Estimates from a network trained on simulations for real and hypothetical materials (not first-principles results)

With ML-r2SCAN, we obtain for Pd5Te6 (space group P-43n) a heat of formation of -0.3 eV atom⁻¹.